{"formula": "BiLiO2", "sg": "P21/m", "xc": "ML-r2SCAN+rVV10 and r2SCAN", "strongest infrared line [cm-1]": 274}